Surrogate-model predictions

ML-estimated hybrid DFT (HSE06) run on GaInO₄Zn in P2/m, Sc–O complex (Sc_Zn–Oᵢ), chemically ordered alloy finished: complex binding energy for E_F at the CBM (positive = bound) = 1.52 eV
surrogate DFT (r2SCAN) run on rutile O₂Sn in P4₂/mnm, migration of the Bi interstitial, q=+5 finished: migration barrier = 1.72 eV